Approximate values: calculated results with some random noise added.

In this work, the work per unit area to separate the interface without relaxation for crystalline Cu on amorphous HfO2 (remark: a learned potential made the glass) at the approximate DFT (r2SCAN) level is about 0.1 J m-2.
Method: approximate DFT (r2SCAN); property: work per unit area to separate the interface without relaxation; structure: amorphous ZrO2 with an Ir3Sr overlayer (remark: a learned potential made the glass); value: about 2.39 J m-2.
The value we adopt for the approximate DFT (r2SCAN) work per unit area to separate the interface without relaxation of amorphous Al2O3 with a Sb3Pt overlayer (remark: a learned potential made the glass) is 0.32 J m-2.
If approximate DFT (r2SCAN) is used for amorphous Al2O3 with a largely disordered NiPb overlayer, with 2 interfacial O atoms per nm² (remark: a learned potential made the glass), the resulting work per unit area to separate the interface without relaxation is about 1.03 J m-2.
Here the energy per unit area to separate the interface into unrelaxed slabs for a Pt(111) contact to single-layer MoSi2N4 is given by approximate r2SCAN+rVV10 as 0.3 J m-2.
Density functional theory with approximate r2SCAN+rVV10 puts the energy per unit area to separate the interface into unrelaxed slabs for monolayer PdSe2 on Cd(0001) at 0.26 J m-2.
In the case of crystalline Ni3Mo on amorphous HfO2 with 2 O/nm² between them (remark: a learned potential made the glass), the work per unit area to separate the interface without relaxation from approximate DFT (r2SCAN) is about 2.30 J m-2.
The value we adopt for the approximate DFT (r2SCAN) work per unit area to separate the interface without relaxation of amorphous HfO2 with a largely disordered ReY overlayer (remark: a learned potential made the glass) is 4.4 J m-2.
Approximate DFT (r2SCAN) puts the work per unit area to separate the interface without relaxation for amorphous HfO2 with a largely disordered BaZr overlayer, with 4.5 interfacial O atoms per nm² (remark: a learned potential made the glass) at 3.41 J m-2.
Method: approximate DFT (r2SCAN); property: work per unit area to separate the interface without relaxation; structure: amorphous ZrO2 with a crystalline WC overlayer, with 4.5 interfacial O atoms per nm² (remark: a learned potential made the glass); value: 3.4 J m-2.
Approximate DFT (r2SCAN) predicts the work per unit area to separate the interface without relaxation for Lu on amorphous HfSiO4 (remark: a learned potential made the glass) to be about 3.6 J m-2.
System: amorphous Al2O3 with a Ni3Ga overlayer (remark: a learned potential made the glass); functional: approximate DFT (r2SCAN); work per unit area to separate the interface without relaxation: about 0.52 J m-2.
The work per unit area to separate the interface without relaxation for Ti3Si on amorphous ZrO2 (remark: a learned potential made the glass), according to approximate DFT (r2SCAN), is 4.0 J m-2.
If approximate DFT (r2SCAN) is used for amorphous HfO2 with a crystalline V3Hf overlayer, with 7 interfacial O atoms per nm² (remark: a learned potential made the glass), the resulting work per unit area to separate the interface without relaxation is about 2.93 J m-2.
Approximate r2SCAN+rVV10 predicts the energy per unit area to separate the interface into unrelaxed slabs for a Td-WTe2 contact to single-layer α-In2Se3 (octahedral In down) to be about 0.39 J m-2.
The predicted work per unit area to separate the interface without relaxation for amorphous Al2O3 with an IrRe overlayer (remark: a learned potential made the glass), using approximate DFT (r2SCAN), is about 1.75 J m-2.
